# Neural-network predictions for materials that may not exist

When Sr2CoRuO6 (#12) (300 K) is calculated with ML-r²SCAN+U, the coherences' conductivity κ_C as a percentage of total lattice thermal conductivity is 10.5.